Machine-learned estimates follow: all values approximate what the named method would give, and none is a calculation or measurement. Some random noise has been added.

Entry for Os(0001) in contact with WO3(001) (monoclinic tungsten trioxide structure) across an interface containing C at a dose of 8.3e14 cm^-2 (remark: this method failed a lab check: a work of adhesion's change between two substrates): estimated r2SCAN+rVV10 interfacial work of separation (both surfaces relaxed, impurity retained by the one that binds it more strongly) = 0.90 J/m2.
Going by estimated r2SCAN+rVV10, the separation energy per unit area (after relaxation, impurity kept on the side that minimizes the energy) for HfSi2(111) (C49 structure) covered first with B at 6.1 atoms per nm² and then with Nb(110) (remark: this method has passed no lab check, and failed one on pairs that react) should be 4.2 J/m².
The table lists the estimated r2SCAN relaxed adhesion energy (work per area to split the interface, minimized over which surface keeps the impurity) for a film of Ag(001) on rutile-type SnO2(110) with 1 ML of O at the interface (remark: not checked against measurements) as 1.02 J/m2.
In the case of cubic perovskite-type KTaO3(110) covered first with F at 8.9 atoms per nm² and then with Pd(111) (remark: not checked against measurements), the relaxed interfacial work of separation from estimated r2SCAN is about 1.7 J/m2.
The estimated r2SCAN relaxed work of separation (cost per unit area of detaching the film, with the impurity on the more favourable face) for spinel-type MgGa2O4(001) covered first with 5.8 Mg atoms per square nanometre and then with Co(0001) (remark: not checked against measurements) is about 1.8 J/m2.
We report the estimated r2SCAN work of separation (relaxed separated slabs minus the joined interface, per unit area, with the impurity on its preferred side) for Cu(111) on Si-ended W5Si3(110) (W5Si3 structure) with O impurities at 9.7e14 cm⁻² trapped beneath the film (remark: not checked against measurements) as about 0.0 J/m2.
Q: What is the estimated r2SCAN+rVV10 relaxed work of separation for an interface holding a sheet density of 4.1e14 Mg atoms per cm² between Ca(111) and Al-ended Ti2AlC(0001) (211 MAX structure) (remark: this method has passed no lab check, and failed one on pairs that react)? A: 1.37 J/m2.
The estimated r2SCAN+rVV10 result for the film-substrate work of separation (including relaxation, with the impurity remaining on the surface where it is more stable) of the Pd(111)/rock salt-type TiN(001) interface after the addition of S impurities at 1.1e15 cm⁻² (remark: this method has passed no lab check, and failed one on pairs that react) is 1.1 J/m².
Estimated r2SCAN impurity-modified work of separation for Al(001) on Ti-ended aluminium diboride-type TiB2(0001) with B at an areal density of 5.3 nm^-2 where the two meet (remark: not checked against measurements): 3.65 J/m².
Estimated relaxed adhesion energy (work per area to split the interface, minimized over which surface keeps the impurity) for the Be(0001)/fluorite-type NiSi2(110) interface with 6.1 atoms/nm² of Cl (remark: this method has passed no lab check, and failed one on pairs that react) (estimated r2SCAN+rVV10): 0.5 J/m².
The predicted separation energy per unit area (after relaxation, impurity kept on the side that minimizes the energy) for Sn(100) bonded to Ta2O5(100) (B-type pentoxide structure) with 8.4e14 atoms/cm² of S in between (remark: this method failed a lab check: a work of adhesion's change between two substrates), using estimated r2SCAN+rVV10, is 0.44 J/m2.
Going by estimated r2SCAN+rVV10, the relaxed separation energy per unit area for the Sc(0001)/spinel-type MgAl2O4(001) boundary decorated with an amount of F equivalent to 1 ML (remark: this method failed a lab check: a work of adhesion's change between two substrates) should be 0.4 J/m2.
The entry for Sr-ended SrVO3(001) (cubic perovskite structure) coated with W(110), with N at 10.3 atoms per nm² at the boundary (remark: not checked against measurements) records the estimated r2SCAN interfacial work of separation (both surfaces relaxed, impurity retained by the one that binds it more strongly) as about 1.1 J/m2.
The estimated r2SCAN data give the film-substrate work of separation (including relaxation, with the impurity remaining on the surface where it is more stable) for the CuZn(110)/C40-type TaSi2(11-21) interface with 1.3e15 N atoms per square centimetre (remark: not checked against measurements) as 0.8 J/m2.
Based on estimated r2SCAN, the work of separation (relaxed separated slabs minus the joined interface, per unit area, with the impurity on its preferred side) for Cr(110) on WB(112) (α-MoB structure) with N impurities at 5.2e14 cm⁻² between them (remark: not checked against measurements) is estimated at 3.2 J/m².
Modelling RuAl(110) on TaB(111) (CrB structure) with 6.9 Si atoms per square nanometre where the two meet (remark: not checked against measurements) with estimated r2SCAN, one finds that the relaxed separation energy per unit area is 2.8 J/m2.
